However they are worded, all statements below give machine-learned estimates of the named method's results, not calculations or measurements. Some random noise has been added.

Question: For an overlayer of silver (001) on tugarinovite-structured tungsten dioxide (111) with 10.0 Si atoms per square nanometre at the buried interface (remark: this method has passed no lab check, and failed one on pairs that react), what is the relaxed work of separation in ML-predicted r2SCAN+rVV10? Answer: about 1.5 J/m².
With exchange and correlation described by ML-predicted HSE06, the association energy (neutral pair from neutral constituents, energy cost of separating the pair) for P on As's site next to interstitial Cr in zinc-blende AlAs (F-43m) is about 0.6 eV.
Here the E_bind (neutral pair from neutral constituents, energy cost of separating the pair) for a complex of a tungsten substitutional on germanium and a carbon substitutional on silicon in zinc-blende SiGe (F-43m, #216, ordered arrangement of the alloy atoms) is given by ML-predicted HSE06 as about 1.3 eV.
For the complex binding energy (> 0 is attractive) for neutral pair from neutral constituents for the complex formed by Sb substituting for Si and vanadium in an interstitial position in zinc-blende GeSi (ordered alloy), the ML-predicted HSE06 value is about 0.4 eV.
When the Liᵢ–Cr(Si) pair in alpha-quartz silica (P3₂21) is treated with ML-predicted HSE06, the pair binding energy (positive = bound) for neutral pair from neutral constituents is 5.53 eV.
Within the ML-predicted r2SCAN approximation, the dopant segregation energy for one Mg atom in place of a host Ge atom at the junction of molybdenum disilicide and germanium (111) (remark: an idealized interface) takes the value -0.80 eV.
As for ruthenium (0001) deposited over N impurities at 4.6e14 cm⁻² on hafnium oxide (-111) (baddeleyite type) (remark: this method failed a lab check: a work of adhesion's change between two substrates), the work of separation (relaxed separated slabs minus the joined interface, per unit area, with the impurity on its preferred side) with ML-predicted r2SCAN+rVV10 comes out at about 1.5 J/m².
The ML-predicted r2SCAN result for the impurity-modified work of separation of a layer of AgMg (110) on a substrate of CuAl2-structured ditungsten boride (101) with 2.5e14 atoms/cm² of B sandwiched between them (remark: not checked against measurements) is 2.5 J/m².
With exchange and correlation described by ML-predicted HSE06, the binding energy E<sub>b</sub> (energy cost of separating the pair) for neutral defects for a defect pair of manganese at an interstitial site and a substitutional arsenic impurity in Si is 0.3 eV.
The complex binding energy (neutral pair from neutral constituents, isolated defects minus complex) that ML-predicted HSE06 assigns to a pair made of vanadium in an interstitial position and Li in an interstitial position in monoclinic ZrO₂ is about 0.5 eV.
The ML-predicted HSE06 result for the binding energy (positive if they attract) (between neutral defects) of the complex formed by interstitial Pt and an O substitutional (Pt<sub>i</sub>–O<sub>Ge</sub>) in α-Ge is 1.4 eV.
With the ML-predicted r2SCAN functional, the segregation energy per dopant atom for interstitial Hf at the tantalum digermanide/silicon (110) interface (remark: an idealized interface) works out to about -3.1 eV.
